C21H30NaBr6Sb (R3) was studied in ML-HSE06 hybrid DFT, where its estimated band-gap energy equals 3.50 eV.
Within ML-HSE06 hybrid DFT, BiRbO2 (Cmcm) is found to have an estimated band-gap energy of 3.05 eV.
Within ML-GW (G0W0@r2SCAN), CaP4 (P21/c) is found to have an estimated band-gap energy of 1.33 eV.
Within ML-HSE06 hybrid DFT, Gd2(CN2)NCl (Cmmm) is found to have an estimated band-gap energy of 2.81 eV.